- MnNiGa$_{2}$ (1 0 0) in I4/mmm: ML-r²SCAN electron work function 4.58 eV